Estimates, from a fitted model

ML-estimated band gap [electronvolts]:
Gd1.76Bi0.24Te3, 0.53
KZn4(LaO3)3, 3.57
La2Se2S, 2.21
Tb0.2Bi0.8I, 0.82
Cu3Sb0.93Sn0.07S4, 0.89
CoAlLa2O6, 2.16
ZrS0.94Se1.06, 1.38
WS1.95O0.05 (Pmn21, no. 31), 2.03
Ba2LuTaO6 (barium lutetium tantalate), 4.54
Pbca Cs4AgClO6, 2.91
I41/a KAs2B3S10, 2.78
Sr4Ti2.95Ru0.05O10, 3.10
RuAg2NiF8, 2.50
Cu3ZrLiSe4, 2.16
Gd0.98La0.02NiBi, 0.12
C20H6Cl12N2Se2, 2.35